# Output of a DFT surrogate

Task: estimate the ML-r²SCAN+rVV10 result for Bi(0001)/WB(110).
Answer: vertical distance across the interface 2.24 Å

Q: What does ML-r²SCAN+rVV10 give for V(110)/Li2O(110)?
A: The vertical distance across the interface is 2.16 Å.